Formula  Symmetry  Case  Method  Remark  Formation energy with Fermi level at valence band top (charge 0) [eV]
Ca2V2O7  C2/m  Si on V's site, in the growth that favours it most  ML-r²SCAN with HSE06 band edges  further charges may be stable  1.88